Machine-learning estimates, not calculations

## film of hexagonal MnAs(10-10) on tetragonal Ba2ZrO4(001)
ML-estimated r2SCAN+rVV10 results
remark: this method failed a lab check: work of separation
interfacial work of separation: 0.47 J/m^2

## film of fcc Au(100) on cubic CoAl(111)
ML-estimated r2SCAN+rVV10 results
interfacial work of separation: 3.28 J/m^2

## film of fluorite-type PrH2(110) on C-type Dy2O3(110)
ML-estimated r2SCAN+rVV10 results
remark: this method failed a lab check: work of separation
interfacial work of separation: 1.85 J/m^2

## film of ZrSi2-type HfGe2(010) on orthorhombic HfSi(210)
ML-estimated r2SCAN+rVV10 results
interfacial work of separation: 2.86 J/m^2

## film of hexagonal Mg(10-10) on hexagonal Pt2Si3(0001)
ML-estimated r2SCAN+rVV10 results
interfacial work of separation: 2.32 J/m^2

## film of orthorhombic Rh2O3(010) on orthorhombic NaAlF4(010)
ML-estimated r2SCAN+rVV10 results
interfacial work of separation: 0.43 J/m^2

## Sc(0001)/B-type pentoxide-type Ta2O5(110)
ML-estimated r2SCAN+rVV10 results
remark: this method failed a lab check: a work of adhesion's change between two substrates
interfacial work of separation: 2.75 J/m^2

## film of trigonal BaZnO2(10-10) on trigonal La2O3(01-11)
ML-estimated r2SCAN+rVV10 results
interfacial work of separation: 1.22 J/m^2

## film of hexagonal LaCu2(0001) on tetragonal TiAl3(101)
ML-estimated r2SCAN+rVV10 results
interfacial work of separation: 3.41 J/m^2

## film of bcc Li(100) on cubic Ir(100)
ML-estimated r2SCAN+rVV10 results
interfacial work of separation: 3.84 J/m^2

## Pm-3m TiRu(111) on Fm-3m Rb2O(111)
ML-estimated r2SCAN+rVV10 results
remark: this method failed a lab check: work of separation
interfacial work of separation: 0.82 J/m^2

## film of orthorhombic CuTe(001) on CrB-type TaB(010)
ML-estimated r2SCAN+rVV10 results
interfacial work of separation: 2.35 J/m^2

## P63/mmc CuS(0001) on P42/mnm SnO2(100)
ML-estimated r2SCAN+rVV10 results
remark: this method failed a lab check: work of separation
interfacial work of separation: 0.95 J/m^2

## film of hexagonal AlN(0001)B on cubic KCl(100)
ML-estimated r2SCAN+rVV10 results
interfacial work of separation: 0.77 J/m^2

## film of tetragonal AgIn5Se8(001) on orthorhombic FeSe2(101)
ML-estimated r2SCAN+rVV10 results
interfacial work of separation: 0.61 J/m^2

## film of orthorhombic Ni3B(010) on cubic TiC(100)
ML-estimated r2SCAN+rVV10 results
interfacial work of separation: 3.62 J/m^2

## Pnma LaYO3(001) on P-4m2 AlInAs2(112) [zincblende (110)]
ML-estimated r2SCAN+rVV10 results
interfacial work of separation: 1.52 J/m^2

## film of hexagonal WC(11-20) on L10 NbIr(100)
ML-estimated r2SCAN+rVV10 results
interfacial work of separation: 5.44 J/m^2

## film of hexagonal Hf(0001) on cubic Ca(110)
ML-estimated r2SCAN+rVV10 results
interfacial work of separation: 1.74 J/m^2

## film of hexagonal Re(10-10) on rhombohedral Pt3Te4(0001)
ML-estimated r2SCAN+rVV10 results
interfacial work of separation: 2.06 J/m^2

## Ir(001)/rhombohedral MoB2-type MoB2(10−14)
ML-estimated r2SCAN+rVV10 results
remark: this method has passed no lab check, and failed one on pairs that react
interfacial work of separation: 4.92 J/m^2

## R-3c RhF3(01-12) on Fddd RuAl2(001)
ML-estimated r2SCAN+rVV10 results
interfacial work of separation: 2.03 J/m^2

## film of cubic YIr2(100) on kesterite Cu2ZnSnS4(100)
ML-estimated r2SCAN+rVV10 results
remark: this method failed a lab check: work of separation
interfacial work of separation: 2.74 J/m^2

## film of cubic YPt3(110) on orthorhombic PtSi(101)
ML-estimated r2SCAN+rVV10 results
interfacial work of separation: 3.58 J/m^2

## film of hexagonal Ta3AlC2(0001) on rhombohedral TlSbTe2(0001)
ML-estimated r2SCAN+rVV10 results
remark: this method failed a lab check: work of separation
interfacial work of separation: 1.25 J/m^2

## film of rhombohedral RbSmS2(0001) on tetragonal CuInSe2(110)
ML-estimated r2SCAN+rVV10 results
interfacial work of separation: 0.25 J/m^2

## Pm-3m ScPt3(110) on R-3m SrCN2(11-20)
ML-estimated r2SCAN+rVV10 results
remark: this method failed a lab check: work of separation
interfacial work of separation: 1.24 J/m^2

## film of hexagonal Ru(10-10) on orthorhombic PtGe(101)
ML-estimated r2SCAN+rVV10 results
interfacial work of separation: 4.04 J/m^2

## film of cubic PrB6(111) on hexagonal TiB2(0001)
ML-estimated r2SCAN+rVV10 results
interfacial work of separation: 4.16 J/m^2

## film of monoclinic Ni3Sn4(001) on rhombohedral Ba3Nb2O8(01-12)
ML-estimated r2SCAN+rVV10 results
remark: this method failed a lab check: work of separation
interfacial work of separation: 0.65 J/m^2

## film of hexagonal MgB2(10-11) on cubic ZrB12(111)
ML-estimated r2SCAN+rVV10 results
interfacial work of separation: 3.51 J/m^2

## P63/mcm Hf5Ge3(10-10) on F-43m AlAs(110)
ML-estimated r2SCAN+rVV10 results
remark: this method failed a lab check: work of separation
interfacial work of separation: 2.35 J/m^2